Surrogate-model predictions

ML-estimated HSE06 run on silicon, 1NN complex of interstitial Cu with F substituting for Si (remark: shallow levels aren't counted) finished: +1/0 charge-state transition energy above the VBM = 0.43 eV
estimated HSE06 run on alpha-BeO, complex of silicon at a beryllium site and a vacant oxygen site (remark: shallow levels aren't counted) finished: transition level above valence band (-1/-2) = 7.34 eV
ML-estimated HSE06 run on cubic Y2O3, single Ba atom replacing Y as a nearest neighbour of Sn at a site normally held by Y finished: energy gain upon Ba_Y(+1) + Sn_Y(+1) → Ba_Y–Sn_Y(+2) = 0.43 eV
ML-HSE06 run on β-Ga2O3 (space group C2/m), interstitial F atom in the first coordination shell of Si substituting for Ga finished: neutral complex dissociation energy = 3.21 eV
ML-HSE06 run on BAs, La interstitial [+3], zinc-blende finished: long-range migration barrier = 2.45 eV
ML-predicted r2SCAN run on tetragonal SrTiO3, interstitial Ba, q = +2 finished: hopping barrier for long-range diffusion = 1.58 eV
estimated HSE06 run on Si2N2O, +3 state of P in interstitial configuration, orthorhombic finished: kinetic barrier to long-range diffusion = 1.38 eV
ML-HSE06 run on α-quartz SiO2 (space group P3221), single I atom replacing O paired with a vacancy left by a missing O atom at nearest-neighbour distance (remark: shallow levels aren't counted) finished: ε(0/-1) above the valence band maximum = 7.18 eV
ML-predicted HSE06 run on wurtzite ZnO (space group P63mc), 1NN complex of substitutional In on the Zn site with a single As atom replacing O (remark: shallow levels aren't counted) finished: position of the +1/0 level above the VBM = 0.94 eV
ML-HSE06 run on HfZrO4 (space group Pc), Re on Zr's site next to interstitial C, an ordered alloy finished: binding energy (positive if they attract) (Fermi level at the host's own trapped hole's level) = -1.15 eV
ML-predicted HSE06 run on In0.5Ga0.5As, with In and Ga in alternate (001) planes (the real alloy is mostly random), complex of sulfur in place of one arsenic atom and a Sc_Ga substitution finished: binding energy when E_F lies at the conduction band's bottom = 0.24 eV
ML-predicted HSE06 run on Sc2O3 (space group Ia-3), +2 state of interstitially diffusing Co, bixbyite finished: kinetic barrier to long-range diffusion = 1.38 eV
estimated HSE06 run on tetragonal ZrO2, Hf in interstitial configuration with charge +4 finished: diffusion barrier = 2.69 eV
ML-estimated HSE06 run on hexagonal BN, one Ni atom in an interstitial position with the B vacancy as its nearest neighbour (remark: shallow levels aren't counted) finished: 0/-1 transition level relative to the CBM (downward) = 3.44 eV
ML-HSE06 run on hafnon, HfSiO4, nearest-neighbour pair of a vacant O site and the Si monovacancy (remark: shallow levels aren't counted) finished: ε(-2/-3) above the valence band maximum = 5.49 eV
surrogate HSE06 run on germanium, +3 state of interstitial Mn atoms finished: hopping barrier for long-range diffusion = 0.71 eV
ML-HSE06 run on hexagonal La2O3, complex of Ba on the La site and a Cd_La substitution (remark: shallow levels aren't counted) finished: transition level above valence band (+1/0) = 0.59 eV
estimated r2SCAN run on TiC (space group Fm-3m), nitrogen hopping via vacancies, rock-salt, on Ti's site, paired with a vacancy of Ti finished: energy barrier for diffusion (excluding formation) = 5.11 eV
surrogate r2SCAN run on GaN (space group P63mc), N-site P with an adjacent N vacancy with charge -1, wurtzite finished: diffusion barrier = 4.39 eV
estimated HSE06 run on wurtzite AlN, complex of an As_N substitution and a Fe atom occupying an Al site finished: fixed-charge binding energy for As_N(+2) + Fe_Al(0) → As_N–Fe_Al(+2) = 1.22 eV
ML-HSE06 run on θ-Al2O3 (space group C2/m), S on O's site next to interstitial vanadium (V, which isn't a vacancy) (remark: shallow levels aren't counted) finished: transition level below conduction band (+2/+1) = 3.21 eV
ML-predicted HSE06 run on bulk 2H-MoS2, nearest-neighbor pair of substitutional N on the S sublattice and a Mg atom occupying a Mo site finished: binding energy at E_F = mid-gap = 0.13 eV
ML-estimated HSE06 run on rhombohedral LaAlO3, complex of strontium substituting for aluminum and an iron interstitial (remark: shallow levels aren't counted) finished: ε(+4/+3) − E_V = 0.1 eV
ML-estimated HSE06 run on zinc-blende GaAs (space group F-43m), Sc_Ga-V_Ga complex finished: binding energy (positive if they attract) (between neutral defects) = 0.14 eV